Calculated results with some random noise added

With approximate HSE06, we obtain for the Zr-on-Hf substitution directly beside one S atom in place of a host O atom in monoclinic HfO2 (P21/c) a binding energy for all-neutral constituents of -0.89 eV.
With approximate HSE06, we obtain for one Al atom in place of a host Zr atom and the Sc_Hf substitutional defect side by side in HfZrO4 (Pc) (an ordered alloy) (remark: the host may rearrange around Al_Zr–Sc_Hf(0); Al_Zr–Sc_Hf can rearrange into a lower defect) a binding energy (positive if they attract) (between neutral defects) of 0.79 eV.
With approximate HSE06, we obtain for a complex of C replacing a Si atom and substitutional O on the C sublattice in 3C-SiC (F-43m) a binding energy with pair and constituents neutral of 1.37 eV.